Machine-learning estimates, not calculations

We ran ML-estimated r2SCAN+rVV10 on ScAs(100) with an Os(0001) overlayer and found that its work of separation is 2.57 J/m².